Machine-learning estimates, not calculations

* CuZn (110) bonded to CaMoO<sub>4</sub> (001): estimated r2SCAN+rVV10 (remark: this method failed a lab check: a work of adhesion's change between two substrates) interface separation energy 0.49 J/m2
* Pmc21 AlInN2(010) [wurtzite (10-10)] on Pnma SrCO3(101): estimated r2SCAN+rVV10 work of separation per unit area 0.83 J/m2
* P63/mmc Ti2GaN(0001) on Cmc21 Si2N2O(110): estimated r2SCAN+rVV10 (remark: this method failed a lab check: work of separation) work of separation per unit area 3.01 J/m2
* tetragonal ZnCN<sub>2</sub> (110) with a hexagonal Ta<sub>2</sub>GaC (0001) overlayer: estimated r2SCAN+rVV10 (remark: this method failed a lab check: work of separation) work of separation per unit area 1.75 J/m2
* zircon-type TbPO<sub>4</sub> (100) with a hexagonal BaAg<sub>5</sub> (10-10) overlayer: estimated r2SCAN+rVV10 (remark: this method failed a lab check: work of separation) work of separation per unit area 1.02 J/m2
* Pnma NiGe(001) on R-3 CaSnF6(01-12): estimated r2SCAN+rVV10 (remark: this method failed a lab check: work of separation) work of separation per unit area 0.43 J/m2
* Pm-3m Cu3Au(100) on P4/mmm Ba2Nb5O9(001): estimated r2SCAN+rVV10 work of separation per unit area 1.35 J/m2
* Zr(0001) on SrSnO3(001) (orthorhombic perovskite structure): estimated r2SCAN+rVV10 (remark: this method failed a lab check: a work of adhesion's change between two substrates) interface separation energy 4.63 J/m2
* orthorhombic CaCl<sub>2</sub> (010) with an orthorhombic BaCu<sub>2</sub>Se<sub>2</sub> (001) overlayer: estimated r2SCAN+rVV10 work of separation per unit area 0.62 J/m2
* P-43m Cu3TaSe4(110) on Fm-3m Li3Sb(110): estimated r2SCAN+rVV10 work of separation per unit area 0.98 J/m2
* hexagonal WC (10-10) with a cubic Laves phase HfMo<sub>2</sub> (111) overlayer: estimated r2SCAN+rVV10 work of separation per unit area 5.57 J/m2
* Ibam Ti6Ge5(011) on Cmcm NiB(110): estimated r2SCAN+rVV10 work of separation per unit area 3.91 J/m2
* Rh (001) bonded to NaCl (001): estimated r2SCAN+rVV10 (remark: this method failed a lab check: a work of adhesion's change between two substrates) interface separation energy 0.6 J/m2
* SiO<sub>2</sub> (001) (I-42d) with an orthorhombic PdS<sub>2</sub> (001) overlayer: estimated r2SCAN+rVV10 work of separation per unit area 0.47 J/m2
* trigonal Co<sub>2</sub>AlSi<sub>2</sub> (0001) with an orthorhombic AuSn<sub>4</sub> (001) overlayer: estimated r2SCAN+rVV10 work of separation per unit area 1.69 J/m2
* tetragonal HfH<sub>2</sub> (101) with a tetragonal W<sub>5</sub>Si<sub>3</sub> (110) overlayer: estimated r2SCAN+rVV10 work of separation per unit area 3.3 J/m2